Machine-learning estimates, not calculations

With ML-r2SCAN+rVV10, we obtain for the cubic Co2MnSi(110)/D8m W5Si3(110) interface a W_sep of 4.1 J/m2. With ML-r2SCAN+rVV10, we obtain for the trigonal Zr5Te6(10-11)/cubic Co2MnGa(110) interface a W_sep of 1.7 J/m2. With ML-r2SCAN+rVV10, we obtain for the hexagonal Cd(0001)/orthorhombic Si2N2O(110) interface (remark: this method failed a lab check: work of separation) a W_sep of 0.9 J/m2. With ML-r2SCAN+rVV10, we obtain for Cmcm CaAg(111) on Im-3m W(100) a W_sep of 2.4 J/m2. Calculations on the D019 Ti3Al(10-10)/α-Tl(10-11) interface with ML-r2SCAN+rVV10 yield a W_sep of 2 J/m2. Calculations on the rhombohedral BaTiO3(11-20)/2H delafossite AgAlO2(10-10) interface with ML-r2SCAN+rVV10 yield a W_sep of 0.8 J/m2. With ML-r2SCAN+rVV10, we obtain for the cubic PdCu3(100)/trigonal MgBr2(0001) interface (remark: this method failed a lab check: work of separation) a W_sep of 0.3 J/m2. With ML-r2SCAN+rVV10, we obtain for the tetragonal SrS2(112)/stannite-type Cu2CdSnTe4(001) interface a W_sep of 0.6 J/m2.